Predictions of a model fitted to DFT for real and hypothetical materials (not calculations):

We ran an ML model of a learned potential on non-crystalline Mg₁₀Ge₂₆S₆₄ and found that its mass per unit volume is 2.5 g/cm^3.

When non-crystalline Si₀.₇₂Al₀.₁₇Ti₀.₁₁O₁.₁₆₆N₀.₅ is calculated with an ML model of a learned potential, the mass per unit volume is 2.7 g/cm^3.

We ran an ML model of a learned potential on non-crystalline Si₀.₇₅Mg₀.₂₅O₀.₉₃N₀.₅₄₆ and found that its mass per unit volume is 2.7 g/cm^3.

We ran an ML model of a learned potential on amorphous Al59Si24Y17 oxide and found that its mass per unit volume is 3.2 g/cm^3.

We ran an ML model of a learned potential on non-crystalline Mg₀.₇₆Si₀.₂₄O₁.₀₂₉N₀.₁₄ and found that its mass per unit volume is 2.9 g/cm^3.

When non-crystalline Ge₂₉Sb₅Se₆₆ is calculated with an ML model of a learned potential, the mass per unit volume is 4.1 g/cm^3.

We ran an ML model of a learned potential on non-crystalline Ge₂₀Sb₈Te₇₂ and found that its mass per unit volume is 5.5 g/cm^3.

We ran an ML model of a learned potential on non-crystalline (MgO)₀.₄₄₁(SiO₂)₀.₄₂₉(Sc₂O₃)₀.₁₃ and found that its mass per unit volume is 2.9 g/cm^3.

We ran an ML model of a learned potential on non-crystalline Ge₂₇As₃₁S₄₂ and found that its mass per unit volume is 3.5 g/cm^3.

We ran an ML model of a learned potential on non-crystalline Si₁₃As₃₀Sb₁₃Te₄₀Se₄ and found that its mass per unit volume is 5.0 g/cm^3.

When non-crystalline (SiO₂)₀.₅₈(La₂O₃)₀.₁₈₃(MgO)₀.₂₃₇ is calculated with an ML model of a learned potential, the mass per unit volume is 3.9 g/cm^3.

We ran an ML model of a learned potential on non-crystalline Ga₁₅As₂₂Te₆₃ and found that its mass per unit volume is 5.3 g/cm^3.

We ran an ML model of a learned potential on non-crystalline Ta₀.₆₂Si₀.₃₁Al₀.₀₇O₁.₂₅₉N₀.₆₇₈ and found that its mass per unit volume is 5.9 g/cm^3.

We ran an ML model of a learned potential on amorphous Si11Sb8Te49Se32 and found that its mass per unit volume is 4.8 g/cm^3.

We ran an ML model of a learned potential on amorphous Si58Ta31Y11 oxynitride with 30% N and found that its mass per unit volume is 4.7 g/cm^3.

When amorphous Ta54Sb46 oxynitride with 10% N is calculated with an ML model of a learned potential, the mass per unit volume is 6.0 g/cm^3.